Machine-learning estimates, not calculations

- monoclinic hafnia (P21/c, No. 14), Nb–Nb defect pair (Nb(Hf)–Nb(Hf)): estimated HSE06 hybrid DFT complex binding energy (isolated defects minus complex) for Nb(Hf)^× + Nb(Hf)^• → (Nb(Hf)–Nb(Hf))^• 0.11 eV